formula  space group  system  theory  remark  result
bilayer TiPSe  -  -  ML-r2SCAN+rVV10  this method failed a lab check  energy per unit area required to separate the layers 0.42 J m-2
a-Co$_{13}$Fe$_{45}$W$_{42}$  -  -  ML-r2SCAN  a learned potential made the glass  formation energy per atom 0.3 eV/atom
NiAl(110) on HfN(001) (rock salt structure)  -  -  ML-r2SCAN+rVV10  this method failed a lab check  reversible work per unit area to separate the interface into two free surfaces 2.7 J m-2
monoclinic Mg$_2$CrTi$_3$S$_8$  Cm  -  ML-r2SCAN+rVV10  -  ω$_p$ 0.8 eV
amorphous Ge54S36Te10  -  -  ML-r2SCAN+rVV10  a learned potential made the glass  mass density (ρ) 4.2 g/cm3
monoclinic TaVS$_4$  Pm  -  ML-optB86b-vdW  -  heat of formation -1.0 eV/atom
rhombohedral Pd$_6$Al (0001)  R-3m  -  ML-RPBE  -  RPBE adsorption energy of O 1.4 eV
hexagonal NaBaAs  P-62m  -  ML-r2SCAN  -  static dielectric constant ε$_0$ 18
PbGa4O7  Pmn21  N on O's site  ML-HSE06  further charges may be stable  transition level ε(-/0) measured from the VBM 1.7 eV
tetragonal RbZn$_4$As$_3$  P4/mmm  -  ML-r2SCAN+rVV10  -  rigidity modulus 23 GPa
cubic Hf$_4$Pt$_7$Si$_6$  Im-3m  -  ML-r2SCAN  -  ω$_p$ 2.1 eV
Sc2Se2Te  C2/m  -  ML-r2SCAN  -  isotropic average of the lattice thermal conductivity tensor at 300 K without isotopic disorder (phonon Boltzmann equation, r2SCAN meta-GGA) 4 W/(m K)
Cd/BP(001) metal-semiconductor junction  -  -  ML-r2SCAN  -  interfacial energy σ 1.0 J m-2
tetragonal Au$_2$InAlS$_4$  I-42m  vacancy-mediated S self-diffusion, ion charge: -2, path: the easiest  ML-HSE06 on a learned potential's paths  -  activation energy for migration 0.7 eV
orthorhombic CuNiSbS$_3$  P2$_1$2$_1$2$_1$  substitutional F impurity at the S site  ML-r2SCAN with HSE06 band edges  further charges may be stable  transition level ε(0/+) measured from the VBM 0.7 eV
triclinic MnPd$_3$As$_2$  P-1  -  ML-r2SCAN  -  heat of formation -0.4 eV/atom